Task: estimate the ML-r2SCAN result for ReAl2 in P6422 (remark: without LO-TO splitting).
Answer: top optical phonon 425 cm⁻¹

Q: What does ML-r2SCAN give for a dilute Hf dopant in Ga in I4/mmm?
A: The heat of solution from its element is -0.93 eV.

Q: What does ML-r2SCAN+rVV10 give for non-crystalline Si0.57Sr0.29K0.14O0.529N0.647 (remark: a learned potential made the glass)?
A: The formation energy is -2.00 eV/atom.

Q: What does ML-r2SCAN give for a neutral missing Be atom (v_Be) in chalcopyrite BeGeP2 (Be-rich)?
A: The defect formation energy is 3.64 eV.

Q: What does ML-r2SCANh give for Rb2CaSnTe4 in P21/c?
A: The estimated band gap is 1.93 eV.

Q: What does ML-r2SCAN give for amorphous HfAlSiON (15.7 at.% Hf, 12.8 at.% Al, 12.8 at.% Si, 24.1 at.% O and 34.7 at.% N) (remark: a learned potential made the glass)?
A: The static dielectric constant is 14.4.

Q: What does ML-r2SCAN give for IrIn(111) surface in Pm-3m?
A: The surface energy is 1.29 J/m².

Task: estimate the ML-r2SCAN with HSE06 band edges result for I on O's site in Lu2ZrO5 in Cmcm (remark: further charges may be stable).
Answer: transition level above valence band (+1/0) 4.52 eV